Read every value below as a machine-learned estimate of what the stated method would give, not as a calculation or measurement. Some random noise has been added.

Question: For a pair made of Al substituting for Ge and F in an interstitial position in zinc-blende SiGe (an ordered alloy), what is the binding energy (positive if they attract) (between neutral defects) in ML-estimated HSE? Answer: about 1.64 eV.
The short answer is that the ML-estimated r²SCAN interface segregation energy for the Cr_i defect sitting between the Sc film and the Si(100) surface (remark: an idealized interface) is about -2.09 eV.
The ML-estimated r²SCAN functional places the interface segregation energy for the NiP₃ (relaxed from COD 1526484)/Si(110) heterointerface hosting an extra Ta atom between lattice sites (remark: an idealized interface) at -2.2 eV.
Method: ML-estimated HSE; property: binding energy (positive if they attract) (between neutral defects); structure: the boron-lithium pair (B_i–Li_i) in zincblende Si0.5Ge0.5 (long-range-ordered alloy); value: 1.47 eV.
When the Cu_i defect placed at the WC-on-Si(100) interface (remark: an idealized interface) is treated with ML-estimated r²SCAN, the segregation energy (best interface site versus semiconductor bulk, negative values favour pile-up) is -0.99 eV.
Evaluating the interface segregation energy (referenced to the dopant inside the semiconductor, negative if the best interface site attracts it) for a single Se atom replacing Si at the interface that Si(100) forms with a-Al₂Mg₂O₅ (remark: an idealized interface; a learned potential made the glass) with ML-estimated r²SCAN gives -1.2 eV.
Based on ML-estimated r²SCAN, the interface segregation energy (referenced to the dopant inside the semiconductor, negative if the best interface site attracts it) for the Mo_i defect in the interfacial region of Ni₂Ga₃ (relaxed from COD 7221118)/Si(110) (remark: an idealized interface) is estimated at -1.75 eV.
